Crystal, Symmetry, Method, Estimated band gap [eV]
Mn₂S₃O₁₂, #14, ML-HSE, 2.63